Estimates, from a fitted model

# ML-estimated refractive index; ML-estimated modulus of rigidity [GPa]; ML-estimated zero-frequency dielectric constant
Rb3ErSi3H2O10, 1.59 28.4 6.9
Sr₄TiIr₃O₁₂, 2.18 49.2 24.9
Ge₃B₄O₁₂, 1.63 39.2 5.3
K₃Tb₃FeGe₆N₉, 2.59 43.8 15.4
monoclinic BrCl₅ (C2/c), 1.91 4.08 3.66
Zn₀.₁Mg₀.₉V₂O₆, 2.12 37.3 11.2
HgPbF₆, 1.67 12.4 8.5
N₂H₈TiI₆, 2.21 6.0 7.6
CoAsH₄F₃, 1.64 14.9 5.6
Ga₀.₉₉B₀.₀₁As, 3.41 47.4 12.9
Ni(NH₃)₂Cl₂, 1.68 14.5 5.3
MgS₆O₁₃, 1.66 12.5 6.1
Eu₂Ge₂O₇, 1.89 51 11.7
InAgPbS3, 3.01 18.6 29.9
ZnSe₀.₉₈O₀.₀₂, 2.47 28.5 9.1
Ba₂Sn₂ClF₇, 1.74 18.4 19.7